Predictions of a model fitted to DFT for real and hypothetical materials (not calculations)

We ran ML-r²SCAN on the (210) surface of Na7TaO6 [P42/nnm] and found that its ionisation energy is 3.1 eV.
When the (100) surface of CsEuSbSe3 [P21/c] is calculated with ML-r²SCAN+rVV10, the ionisation energy is 2.1 eV.
We ran ML-r²SCAN on a (2 0 -1)-oriented ZrAg2Se3 surface [C2/m] and found that its ionisation energy is 5.6 eV.
When a (0 1 0)-oriented MgCaSrN2 surface [P2_1/c] is calculated with ML-r²SCAN, the ionisation energy is 2.6 eV.